formula	space group	case	method	result
La₃ScO₆ (lanthanum scandium oxide)	R-3m	neutral Sc vacancy defect (Vac_Sc), Sc-rich	ML-r2SCAN	defect formation energy 12.99 eV
SiO₂ (310) surface	I-42d	-	ML-r2SCAN	γ_surf 1.76 J/m^2
Sn₂PSe	R-3m	-	ML-r2SCAN+rVV10	Drude plasma energy ħΩ_p 5.98 eV
amorphous Ga₇Si₅Se₆₂Te₂₆	-	-	an ML model of a learned potential	dens. 4.57 g/cm3